Estimates for ideal, clean interfaces

| Crystal | Method | Remark | Work of separation [J/m²] |
|---|---|---|---|
| P63/mmc Lu(10-11) on Fm-3m ZrN(100) | ML-predicted r²SCAN+rVV10 | - | 2.97 |
| hexagonal WN(0001) on a cubic Nb3Pt(110) substrate | ML-predicted r²SCAN+rVV10 | - | 6.02 |
| I41/amd Sn(110) on R3m Sb2TeSe2(0001) | ML-predicted r²SCAN+rVV10 | this method failed a lab check: work of separation | 0.36 |
| orthorhombic BiTi8O7(010) on a cubic KZnF3(110) substrate | ML-predicted r²SCAN+rVV10 | this method failed a lab check: work of separation | 0.84 |
| Pb(001)/LaOBr(001) interface | ML-predicted r²SCAN+rVV10 | this method failed a lab check: a work of adhesion's change between two substrates | 0.28 |
| hexagonal Mo2GaC(0001) on an orthorhombic CaTi2O4(010) substrate | ML-predicted r²SCAN+rVV10 | - | 3.72 |
| α-Ti3AlC2(0001) on a cubic SrTiO3(100) substrate | ML-predicted r²SCAN+rVV10 | this method failed a lab check: work of separation | 3.19 |
| MgCu2-type ZrW2(110) on an orthorhombic LaGaO3(001) substrate | ML-predicted r²SCAN+rVV10 | this method failed a lab check: work of separation | 3.11 |